Surrogate-model predictions for real and hypothetical materials (not simulated directly)

Q: What does ML-r²SCAN give for one nickel and one neodymium atom with their lattice sites swapped in Nd1 Ni2 Sn1 in Fm-3m (charge: 0)?
A: The energy required to interchange two atoms on nearby lattice sites is 1.9 eV.

Task: estimate the ML-r²SCAN result for one silicon and one copper atom with their lattice sites swapped in Cu1 Ho3 Se7 Si1 in P63 (charge: 0).
Answer: energy required to interchange two atoms on nearby lattice sites 2.4 eV